{"formula": "CuAlS2", "sg": "I-42d, no. 122", "case": "temperature: 300", "xc": "ML-r2SCAN", "κL (avg., isotopically pure, 300 K, r2SCAN-BTE) [W m-1 K-1]": 7.4}
{"formula": "a-SnO2-ZnO-TeO2 (36 mol% ZnO and 22 mol% TeO2, balance SnO2)", "xc": "ML-r2SCAN+rVV10", "remark": "a learned potential made the glass", "formation energy per atom (E_form) [eV atom⁻¹]": -1.61}